Estimates, from a fitted model

For each compound: ML-estimated atomic volume [Å³]; ML-estimated Young's modulus [GPa]; ML-estimated shear modulus [gigapascals]; ML-estimated Debye θ [K]
FeH₄Ge₃O₅: 12.46 47.6 18.9 324
Na₆KSb₄ (C2/c): 30.8 24.4 10.0 199
ScMn₄Te₂C: 16.51 109 43.5 288
Cs₀.₉₄Na₀.₀₆F: 26.5 26.0 9.9 173
Os₃Sr₁₅O₁₄: 18.08 112 44.7 324
Fe₀.₉₅Pt₀.₀₅Ni₃ (Pm3̄m): 11.23 223 85 450
Au₂BiO₄F: 14.39 80 29.8 224
PtCoS: 14.08 157 60 302